crystal & functional & remark & work of separation W_sep [J/m2] \\
\hline
trigonal hafnium ditelluride (0001)/pyroxene-type BiGaO3(001) junction & ML-r2SCAN+rVV10 & this method failed a lab check & 0.30 \\
orthorhombic strontium hafnate (001)/orthorhombic YGe3(010) junction & ML-r2SCAN+rVV10 & this method failed a lab check & 1.96 \\
P-43m Cu3TaS4(110) on R-3m Bi2Te2S(0001) & ML-r2SCAN+rVV10 & this method failed a lab check & 0.45 \\
MoSi2-type TaNi2(001)/hexagonal PtSb(10-10) junction & ML-r2SCAN+rVV10 & this method failed a lab check & 2.61 \\
fcc nickel(111)/tetragonal zirconium silicon sulfide (001) junction & ML-r2SCAN+rVV10 & this method failed a lab check & 1.88 \\
trigonal MgBe2N2(0001)/PuBr3-type dysprosium chloride (001) junction & ML-r2SCAN+rVV10 & this method failed a lab check & 0.17 \\
cubic lead sulfide (100)/rhombohedral GST124(0001) junction & ML-r2SCAN+rVV10 & this method failed a lab check & 0.37 \\
cubic YZn(110)/half-Heusler DyNiSb(110) junction & ML-r2SCAN+rVV10 & this method failed a lab check & 2.21 \\
fcc silver(100)/tetragonal InGaSb2(100) [zincblende (110)] junction & ML-r2SCAN+rVV10 & this method failed a lab check & 1.23 \\
Fm-3m VH2(111) on Fd-3m Si(110), fit 4 & ML-r2SCAN+rVV10 & this method failed a lab check & 1.83 \\
trigonal zirconium ditelluride (0001)/hexagonal ruthenium(10-11) junction & ML-r2SCAN+rVV10 & this method failed a lab check & 1.75 \\
monoclinic Nb2Se3(10-1)/trigonal hafnium ditelluride (0001) junction & ML-r2SCAN+rVV10 & this method failed a lab check & 0.30 \\
orthorhombic hafnium monosilicide (001)/rhombohedral gallium oxide (0001) junction & ML-r2SCAN+rVV10 & this method failed a lab check & 1.99 \\
cubic iron(110)/orthorhombic germanium selenide (100) junction & ML-r2SCAN+rVV10 & this method failed a lab check & 2.00 \\
fcc copper(111)/tetragonal bismuth oxyfluoride (001) junction & ML-r2SCAN+rVV10 & this method failed a lab check & 0.60 \\
MAX-phase Zr2InN(0001)/tetragonal K2MgH4(001) junction & ML-r2SCAN+rVV10 & this method failed a lab check & 0.66 \\
hexagonal carbon(0001)/enargite-type copper selenophosphate (010) junction, coincidence cell 2 & ML-r2SCAN+rVV10 & this method failed a lab check & 0.28 \\
tetragonal tin(100)/tetragonal gold(I) iodide (001) junction & ML-r2SCAN+rVV10 & this method failed a lab check & 0.28 \\
Fm-3m Au(110) on Fm-3m SrSe(100) & ML-r2SCAN+rVV10 & this method failed a lab check & 1.05 \\
rhombohedral IGZO(11-20)/cubic cesium fluoride (110) junction, coincidence cell 3 & ML-r2SCAN+rVV10 & this method failed a lab check & 0.81 \\
cubic strontium oxide (100)/cubic TmAu(110) junction, coincidence cell 3 & ML-r2SCAN+rVV10 & this method failed a lab check & 1.26 \\
L12 NbIr3(100)/PuBr3-type dysprosium chloride (001) junction & ML-r2SCAN+rVV10 & this method failed a lab check & 0.86 \\
cubic ruthenium monosilicide (100)/rhombohedral RbLaO2(10-14) junction, coincidence cell 2 & ML-r2SCAN+rVV10 & this method failed a lab check & 1.39 \\
fcc aluminum(110)/rhombohedral CaSnF6(01-12) junction & ML-r2SCAN+rVV10 & this method failed a lab check & 0.69 \\
bcc potassium(100)/monoclinic titanium trisulfide (001) junction & ML-r2SCAN+rVV10 & this method failed a lab check & 1.19 \\
hexagonal cadmium selenide (10-10)/monoclinic barium bismuthate (010) junction, coincidence cell 3 & ML-r2SCAN+rVV10 & this method failed a lab check & 0.75 \\
Pm-3m Mg3NF3(100) on P4/nbm BaAl2Te4(100) & ML-r2SCAN+rVV10 & this method failed a lab check & 0.22 \\
cubic YIr2(100)/orthorhombic indium(I) iodide (010) junction & ML-r2SCAN+rVV10 & this method failed a lab check & 1.63 \\
P42/mnm MgF2(100) on R-3m Ba3P2O8(01-15) & ML-r2SCAN+rVV10 & this method failed a lab check & 0.90 \\
fcc cobalt(100)/α-Mg3Sb2(0001) junction & ML-r2SCAN+rVV10 & this method failed a lab check & 1.86 \\
hexagonal praseodymium bromide (10-10)/cubic rubidium hexachloroplumbate (111) junction & ML-r2SCAN+rVV10 & this method failed a lab check & 0.25 \\
P-3m1 MgI2(0001) on P4/nmm BaZrN2(001) & ML-r2SCAN+rVV10 & this method failed a lab check & 0.26 \\